A fitted model's guesses:

| Formula | Symmetry | Case | Functional | Remark | Result |
|---|---|---|---|---|---|
| triclinic C15H13AsO7W | P-1 | - | ML-r²SCAN | - | r2SCAN gap without the coupling 2.96 eV |
| orthorhombic BaCd2As2 | Pnma | barium vacancy (V_Ba), in the growth limit that most favours this defect | ML-r2SCAN with HSE06 band edges | further charges may be stable | formation energy with Fermi level at valence band top (charge 0) 1.17 eV |
| monoclinic LaAg3V2S8 | C2/c | - | ML-r2SCAN shifted to the HSE06 gap | - | direct absorption at 589 nm 6.9 per μm |
| Y2MnAg | Fm-3m | - | ML-r²SCAN | - | cohesive energy 3.68 eV/atom |